FeMoRuPt2Au7 in F-43m, No. 216 by ML-DFT (r2SCAN) => ωp 3.39 eV
MnAl4V2Co3Rh10 in I4/mmm, No. 139 by ML-DFT (r2SCAN) => ωp 3.05 eV
SrZrGe in P4/nmm, No. 129 by ML-DFT (r2SCAN) => ωp 2.24 eV
YScPt in Amm2 by ML-DFT (r2SCAN) => ωp 2.19 eV
ScNi2RhB in R-3m, No. 166 by ML-DFT (r2SCAN) => ωp 3.59 eV
LiMg2Si2Ni4Sn in P4/mbm, No. 127 by ML-DFT (r2SCAN) => ωp 4.51 eV
Sr2Ag3InGa4 in P-4m2, No. 115 by ML-DFT (r2SCAN) => ωp 5.39 eV
Mg2PdAu in P4/mmm, No. 123 by ML-DFT (r2SCAN) => ωp 7.82 eV
AuRh2Ir2 in Immm by ML-DFT (r2SCAN) => ωp 6.29 eV
Ba4TmCu4Ag30 in C2/m, No. 12 by ML-DFT (r2SCAN) => ωp 4.03 eV
CuAlOTe in P4/nmm by ML-DFT (r2SCAN) => ωp 4.01 eV
Ca2Ir4GaP3 in P-4m2, No. 115 by ML-DFT (r2SCAN) => ωp 3.63 eV
Zr9Po4Te2As3O18 in C2/m, No. 12 by ML-DFT (r2SCAN) => ωp 2.66 eV
Eu2NiGeSi2 in Fmmm, No. 69 by ML-DFT (r2SCAN) => ωp 2.37 eV
Mg3Pd4As in R-3m, No. 166 by ML-DFT (r2SCAN) => ωp 4.76 eV
MgZr4In in Cmmm, No. 65 by ML-DFT (r2SCAN) => ωp 3.01 eV
CaNb4Ge2C in P312, No. 149 by ML-DFT (r2SCAN) => ωp 2.72 eV
Zr2Co2Ge in Cmmm by ML-r2SCAN, from the Fermi surface => mean free-carrier plasma frequency ωpl 3.14 eV
Ca2CuSn in P4/mmm, No. 123 by ML-DFT (r2SCAN) => ωp 4.91 eV
Mn2Zn9AgSn3Au3 in P3m1, No. 156 by ML-DFT (r2SCAN) => ωp 4.37 eV
SmPd5In4 in Cmmm by ML-DFT (r2SCAN) => unscreened plasma frequency ωp from the r²SCAN functional 5.02 eV
Pt2RhGe in Fmmm, No. 69 by ML-DFT (r2SCAN) => ωp 2.93 eV
BiSbPd8Rh2 in Pm-3m, No. 221 by ML-DFT (r2SCAN) => ωp 2.82 eV
Mg2AuAl in P63/mmc, No. 194 by ML-DFT (r2SCAN) => ωp 5.17 eV
ZrRu2RhB2 in Cmmm, No. 65 by ML-DFT (r2SCAN) => ωp 4.30 eV
Hf7N8 in P3m1, No. 156 by ML-DFT (r2SCAN) => ωp 3.00 eV
YPt2Si2 in I4/mmm, No. 139 by ML-DFT (r2SCAN) => ωp 5.34 eV
TiRuCu4 in F-43m by ML-DFT (r2SCAN) => ωp 2.86 eV
TaNiIrZn in I-4m2 by ML-DFT (r2SCAN) => ωp 2.00 eV
ZrVB4 in Pbam by ML-DFT (r2SCAN) => ωp 2.86 eV
Ca5V12Ga7 in R-3m by ML-DFT (r2SCAN) => ωp 1.55 eV
Lu2Zn3CoSi12 in P4/mmm, No. 123 by ML-DFT (r2SCAN) => ωp 4.09 eV